Na2Li2FeO4 (C2/m) | ML-r2SCAN shifted to the HSE06 gap | estimated energy difference ΔE (absorption onset minus band gap) 0.169 eV
Zr$_2$V$_6$Cd$_3$Ga$_4$ (C2/m, no. 12) | ML-r2SCAN meta-GGA | vibrational free energy at 298 K -19 meV per atom
Ba$_2$TlF$_6$ (Fmmm, no. 69), at 300 K | ML-r2SCAN meta-GGA | heat-capacity-weighted anharmonic linewidth-to-frequency ratio in percent 6.83
Ni$_4$SnTa$_3$ (Pm, no. 6) | ML-r2SCAN meta-GGA | interband ε$_2$ at 3 eV 19.3
Rb$_2$PtTe$_3$O$_{12}$ (R$\bar{3}$m, no. 166) | ML-r2SCAN meta-GGA | E$_{coh}$ (SOC) 3.80 eV/atom
Mg3PtSb2 (Cmc21) | ML-r2SCAN meta-GGA | unscreened free-carrier plasma energy ħω_p 2.07 eV
RbKNa2Li12Si4Se16 (I4/m) | ML-r2SCAN shifted to the HSE06 gap | n$_∞$ 2.10
Mg2CaPd7Sn2 (R-3m) | ML-r2SCAN meta-GGA | resistivity × MFP along the best axis 11.8 ×10⁻¹⁶ Ω m²
KHSnCl$_6$ (P312, no. 149) | ML-r2SCAN+rVV10 | electron effective mass for density of states calculations 1.07 m_0
FeAsP (P21/c), Si on Fe's site | ML-DD-RSH-CAM (remark: further charges may be stable) | donor ionization energy (+1/0) 0.74 eV
Cs$_2$Rb$_2$BiSbCl$_{10}$ (R3, no. 146) | ML-r2SCAN+rVV10 | V/N 34.4 Å^3/atom
SrAg$_2$SnSeS$_3$ (P1, no. 1) | ML-r2SCAN+rVV10 | centroid of the phonon DOS 147 cm-1